Surrogate-model predictions

Compound & Symmetry & System & Method & Remark & Result \\
\hline
HfO2 & Pca21 & Li on Hf's site next to Lu on Hf's site & ML-predicted HSE & shallow levels aren't counted & (2−/4−) transition level below the conduction band 4.1 eV \\
4H-carborundum & - & tantalum incorporated on the carbon sublattice complexed with an interstitial sodium atom & surrogate HSE & - & binding energy E$_{b}$ (isolated defects minus complex) for Fermi energy at the valence band edge -0.23 eV \\
elemental silicon-I & - & substitutional silver dopant complexed with an interstitial nitrogen atom & estimated HSE & - & binding energy E$_{b}$ (isolated defects minus complex) for ($\mathrm{Ag_{Si}}$–$\mathrm{N_{i}}$)$^{1-}$ formed from $\mathrm{Ag_{Si}}^{1-}$ + $\mathrm{N_{i}}^{0}$ 1.47 eV \\
alpha-aluminum(III) oxide & - & carbon incorporated on the oxygen sublattice complexed with interstitial oxygen & estimated HSE & - & binding energy E$_{b}$ (isolated defects minus complex) for neutral pair from neutral constituents 3.3 eV \\